All values below are estimates from a machine-learned model of what the named method would give, not calculations or measurements. Some random noise has been added.

For a defect pair in monolayer MoS2 with La on the Mo sublattice next to substitutional Sb on the S site (remark: all defects neutral), ML-estimated HSE06 gives the pairwise binding energy as 0.41 eV.
What does ML-estimated r2SCAN give for the work of adhesion (energy per area to part the interface into relaxed surfaces, leaving the impurity where the energy is lower) of an interface holding 1.0e15 O atoms per square centimetre between TiN(001) and anti-CdI2-type Ta2C(01-12) (remark: not checked against measurements)? 0.8 J/m2.
Modelling a complex of Se occupying one C site and an interstitial Fe atom at nearest-neighbour separation in 4H-SiC with ML-estimated HSE06, one finds that the association energy (energy released on pairing, with all species neutral) is about 0.7 eV.
The ML-estimated HSE06 result for the neutral complex binding energy of SiGe, ordered as zinc blende (the real alloy is random) with the Na_i defect sitting right next to Y on the Ge sublattice is about 2.2 eV.
Applied to zinc-blende GaP with one Cd atom in place of a host Ga atom sitting right next to Bi substituting for P, ML-estimated HSE06 gives the binding energy (energy released when two neutral defects form a neutral pair) as 0.1 eV.
With ML-estimated r2SCAN+rVV10, the work of separation for the Mg(0001)/FeB-type TiB(101) interface after the addition of a sheet density of 1.0e15 O atoms per cm² (remark: this method has passed no lab check, and failed one on pairs that react) is 1.0 J/m2.
The short answer is that the ML-estimated HSE06 neutral binding energy (referenced to the two isolated neutral defects, positive if pairing is favoured) for Hf substituting for La directly beside the In-on-La substitution in La2O3 (P-3m1) is 0.6 eV.
Our ML-estimated r2SCAN+rVV10 estimate of the relaxed adhesion energy (work per area to split the interface, minimized over which surface keeps the impurity) for the Al3Sc(111)/Ti-ended aluminium diboride-type TiB2(0001) boundary decorated with B at 0.81 monolayer coverage (remark: this method has passed no lab check, and failed one on pairs that react) is about 3.46 J/m².
According to ML-estimated r2SCAN, the interface segregation energy (lowest-energy interface site minus semiconductor bulk site) for a substitutional Si atom located at the Ge(001)/Hf5Si3 (Mn5Si3 type) boundary (remark: an idealized interface) equals -0.2 eV.
